# Predictions of a model fitted to DFT (not calculations)

71.4ZrO2-9.9B2O3-18.7WO3 glass (mol%) by ML-r2SCAN with HSE06's shift (remark: a learned potential made the glass; this method failed a lab check) → predicted Tauc gap 4.33 eV
Ru3Bi4 (space group P-1) by ML-r2SCAN+rVV10 → predicted band gap 0.00 eV
Fe2SnPd7Au (space group I4mm) by ML-DFT-r2SCAN → plasma frequency 4.61 eV
Tm3Al2CuGe2B5 (space group Pm) by ML-DFT-r2SCAN → formation energy -0.56 eV per atom
LaY3S6 (space group R-3), temp. 300 K by ML-r2SCAN+rVV10 → isotopically pure lattice thermal conductivity 3.5 W/(m K)
Y2RhPt3Zn4 (space group R-3m) by ML-DFT-r2SCAN → plasma frequency 4.20 eV
Te9Co2O7 (space group Pca2_1) by ML-r2SCAN+U → hole mass 2.59 m_e
RuGa3 (space group P4_2/mnm) by ML-DFT-r2SCAN → predicted band gap 0.54 eV
LiBeN (space group P2_1/c), vanadium dopant on a beryllium site by ML-r2SCAN with HSE06 band edges (remark: further charges may be stable) → transition level above valence band (+1/0) 2.55 eV
CsTaB2O6 (space group Pmn2_1), tungsten dopant on a tantalum site by ML-DFT-HSE06 (remark: further charges may be stable) → transition level above valence band (+1/0) 3.81 eV
TcRuAl (space group P4mm), (110) surface by ML-DFT-PBEsol → work function 4.84 eV
Ga4SbP3 (space group P-43m), Ga migration by the interstitial mechanism, charge: 3, path: the easiest by ML-HSE06 on a learned potential's paths → migration barrier 0.66 eV
CaSeO3 (space group P-1) by ML-r2SCAN+rVV10 → formation energy -2.06 eV per atom
CaInAgGeTe4 (space group P-1), neutral silver vacancy defect, silver chemical potential at its upper limit by ML-DFT-r2SCAN → formation energy 0.36 eV
film of trigonal magnesium bromide (0001) on indium monoselenide (0001) (P6_3/mmc) by ML-r2SCAN+rVV10 with HSE06 band edges → valence offset (film less substrate) -2.27 eV
AlSb0.9375P0.0625/In0.5Al0.5As0.9375Sb0.0625 interface on a (001) InAs0.6875Sb0.3125 substrate by ML-HSE06 with spin–orbit coupling (remark: this method failed a lab check) → electron barrier from the first layer into the second -0.82 eV
Rb4HfS4 (space group I-42m) by ML-r2SCAN+rVV10 → formation energy -1.58 eV per atom
lead hafnate/barium zirconate interface on a (001) BiScO3 substrate by an ML model of a dielectric-dependent hybrid with spin–orbit coupling (remark: this method failed a lab check) → electron barrier from the first layer into the second 0.76 eV
C10H24In2I6P2 (space group P-1) by ML-r2SCAN+rVV10 → hole mass 3.7 m_e
CuMg4O5 (31-2) surface (space group C2/m), from the bulk band edges by ML-r2SCAN+U → ionization energy 4.45 eV
Ca2Si3O8 (space group P21), Cl on O's site, in the growth that favours it most by ML-r2SCAN with HSE06 band edges (remark: further charges may be stable) → formation energy with Fermi level in mid gap 1.45 eV
Sn3GeSe4 (space group Pm) by ML-r2SCAN and r2SCAN+rVV10 → static dielectric constant 27.9
Ga2Se3 (space group Cc), magnesium dopant on a gallium site, at the allowed chemical potentials that minimize its formation energy by ML-r2SCAN with HSE06 band edges (remark: further charges may be stable) → formation energy with Fermi level in mid gap 0.34 eV
Zr3In8Fe3Sn4 (space group P-4) by ML-DFT-r2SCAN → formation energy -0.11 eV per atom
Ga0.6875In0.3125As/GaP0.0625As0.9375 interface on a (110) Ge substrate by ML-HSE06 with spin–orbit coupling (remark: this method failed a lab check) → hole barrier from the first layer into the second 0.20 eV
HfTi2B6 (space group P6/mmm) by ML-DFT-r2SCAN → phonon-limited resistivity at 300 K 6.7 μΩ cm
Ca2YCu6 (10-10) surface (space group P6/mmm) by ML-DFT-r2SCAN → work function 3.34 eV
HgZn3S4 (space group P-43m), Zn vacancy, in the growth that favours it most by ML-r2SCAN+rVV10 with HSE06 band edges (remark: further charges may be stable) → formation energy with Fermi level in mid gap 1.49 eV
amorphous Si0.46Ge0.44Te0.1 by ML-r2SCAN+rVV10 (remark: a learned potential made the glass) → Young's modulus 83 GPa
SiGe covered by a-Hf0.8Si0.2O2 by ML-r2SCAN with hybrid band edges (remark: a learned potential made the glass; this method failed a lab check) → electron barrier 2.24 eV
La3Pt6N11 (space group P4bm) by ML-DFT-r2SCAN (remark: without LO-TO splitting) → highest zone-center phonon 1069 cm⁻¹
PdGa4In4 (space group I4/mmm) by ML-DFT-r2SCAN → plasma frequency 7.56 eV